interface of β-(AlxGa1−x)2O3 (x = 0.75) with β-(AlxGa1−x)2O3 (x = 0.625), strained to β-Ga2O3 (010) | an ML model of a dielectric-dependent hybrid with spin–orbit coupling (remark: this method failed a lab check) | valence band offset ΔEv (positive if lower in the second layer) -0.06 eV
melt-quenched amorphous Si32.8Y4.5O43.9N18.8 | ML-HSE (remark: a learned potential made the glass) | estimated Eg including tail states 4.61 eV
β-Al1.5In0.25Ga0.25O3/β-Al0.75In0.25GaO3 on β-Al0.5In0.25Ga1.25O3(−201) | an ML model of a dielectric-dependent hybrid with spin–orbit coupling (remark: this method failed a lab check) | conduction band offset ΔEc (positive if lower in the first layer) -0.47 eV
Si (Cmcm), Li interstitial (Li_i) | ML-r2SCAN with HSE06 band edges (remark: further charges may be stable) | trap level Et − Ev (+/0) 1.03 eV
film of crystalline Hf3Ru on ZrO2 | ML-r²SCAN (remark: a learned potential made the glass) | rigid work of separation 4.49 J m⁻²
Ir(111) [Fm-3m]/AuI(001) [P42/ncm] contact | ML-r2SCAN+rVV10 with HSE06 band edges (remark: this method failed a lab check) | Schottky barrier to the conduction band 1.58 eV
HgAl2Se2 (R-3m) | ML-GW (G0W0 from r2SCAN) | estimated band gap Eg 2.43 eV
ordered MgSn0.5Si0.5As2 (120) surface (I-4) | ML-r2SCAN+rVV10 | surface energy 0.86 J m⁻²
LiTa3O8(110) [C2/c] on top of Mo2C(010) [Pbcn] | ML-r2SCAN+rVV10 (remark: this method failed a lab check) | interface separation energy 2.23 J m⁻²
interface of In0.125Ga0.875As0.6875P0.3125 with Zn0.4375Cd0.5625S0.6875Te0.3125, strained to InP (001) | ML-HSE06 with spin–orbit coupling (remark: this method failed a lab check) | conduction band offset ΔEc (positive if lower in the first layer) 0.06 eV
Sr8Bi5I (101) surface (I4/mmm) | ML-r²SCAN | IP 3.17 eV
CdSe(110) [F-43m]/RbErS2(10-14) [R-3m] interface | ML-r2SCAN+rVV10 with HSE06 band edges (remark: 4f levels left out) | valence band offset ΔEv (positive if lower in the substrate) 0.30 eV
Sc6ZrN7 (C2/m) | ML-r²SCAN | electron-phonon resistivity at 300 K 14.5 μΩ-cm
La4YSnBi8 (P-4m2) | ML-r2SCAN+rVV10 | bulk elastic modulus 56 GPa
H5C10Br4N6F5 (P21) | ML-r2SCAN+rVV10 | me* 6.8 m0
Rh(001) on lithiophosphate-type Li3PO4(110) | ML-r2SCAN+rVV10 with HSE06 band edges | Schottky barrier to the conduction band 4.75 eV
CuP4N7 (Pmn21), substitutional Si impurity at the Cu site (Si_Cu) | ML-HSE (remark: further charges may be stable) | trap level Et − Ev (0/−) 3.20 eV
Y2Zr2N3 (C2/m), interstitial N diffusion, path: the easiest | ML-r2SCAN on a learned potential's paths | migration barrier 1.23 eV
Cmcm HfGe2(021) on Cmce Bi2TeO6(111) | ML-r2SCAN+rVV10 (remark: this method failed a lab check) | interface separation energy 2.05 J m⁻²
ordered InCuHg2Te1.5Se2.5 (Cc) | ML-r2SCAN+rVV10 | formation enthalpy -0.30 eV per atom
Pb(001) on β-YF3-type YF3(010) | ML-r2SCAN+rVV10 with HSE06 band edges | Schottky barrier to the conduction band 3.46 eV
Zr in Al at 650 K | ML-r²SCAN | Gibbs free energy of grain boundary segregation -0.43 eV
Cs2Ag2PdCl6 (C2/m) | ML-HSE | estimated band gap Eg 2.79 eV
CaSc2S4 (Pnma), substitutional Br impurity at the S site (Br_S), at the chemical potential limit most favorable to the defect | ML-r2SCAN with HSE06 band edges (remark: further charges may be stable) | E_form (EF at midgap) -0.18 eV